* FeAs₂ (010)/InGaMgS₄ (11-20) (R3m) stack: ML-r²SCAN+rVV10 with HSE06 band edges barrier height for holes going from FeAs₂ to InGaMgS₄ 0.62 eV
* RbO (001)/rhombohedral Al₂O₃ (01-12) stack, coincidence cell 3: ML-r²SCAN+rVV10 with HSE06 band edges barrier height for holes going from RbO to Al₂O₃ 5.81 eV
* SrBi₂Ta₂O₉ (100)/KAuO₂ (011) stack: ML-r²SCAN+rVV10 with HSE06 band edges barrier height for holes going from SrBi₂Ta₂O₉ to KAuO₂ -0.74 eV
* Pm-3m SrMnO3(110) on I4/mmm Th2N2Te(102): ML-r²SCAN+rVV10 with HSE06 band edges barrier height for holes going from SrMnO₃ to Th₂N₂Te -1.88 eV
* Pnnm RuP2(101) on Pbam PbZrO3(001): ML-r²SCAN+rVV10 with HSE06 band edges barrier height for holes going from RuP₂ to PbZrO₃ 1.94 eV
* tetragonal GeO₂ (100)/BeO (10-10) stack: ML-r²SCAN+rVV10 with HSE06 band edges barrier height for holes going from GeO₂ to BeO -0.75 eV
* Ca₃SiO (110)/BaAgSb (11-20) stack: ML-r²SCAN+rVV10 with HSE06 band edges barrier height for holes going from Ca₃SiO to BaAgSb 0.26 eV
* P-3m1 ZrSe2(0001) on Fd-3m Si(110), fit 2: ML-r²SCAN+rVV10 with HSE06 band edges barrier height for holes going from ZrSe₂ to Si 0.10 eV
* cubic C (100)/SrTe (100) stack: ML-r²SCAN+rVV10 with HSE06 band edges barrier height for holes going from C to SrTe -0.45 eV
* CuNbO₃ (110)/TiCoSb (110) stack: ML-r²SCAN+rVV10 with HSE06 band edges barrier height for holes going from CuNbO₃ to TiCoSb -1.02 eV
* BiOCl (001)/CdP₂ (100) stack: ML-r²SCAN+rVV10 with HSE06 band edges barrier height for holes going from BiOCl to CdP₂ -3.16 eV
* Pmc21 AlGaN2(100) [wurtzite (11-20)] on Im-3 IrP3(110): ML-r²SCAN+rVV10 with HSE06 band edges barrier height for holes going from AlGaN₂ to IrP₃ -2.68 eV
* ScAlO₃ (001)/CaNb₂O₆ (010) stack: ML-r²SCAN+rVV10 with HSE06 band edges barrier height for holes going from ScAlO₃ to CaNb₂O₆ 0.72 eV
* AlP (110)/Ta₃N₅ (110) stack: ML-r²SCAN+rVV10 with HSE06 band edges barrier height for holes going from AlP to Ta₃N₅ 0.78 eV
* CaO (100)/YCrO₃ (001) stack: ML-r²SCAN+rVV10 with HSE06 band edges barrier height for holes going from CaO to YCrO₃ -0.46 eV
* NaErS₂ (0001)/CuInTe₂ (001) stack: ML-r²SCAN+rVV10 with HSE06 band edges (remark: 4f levels left out) barrier height for holes going from NaErS₂ to CuInTe₂ 0.16 eV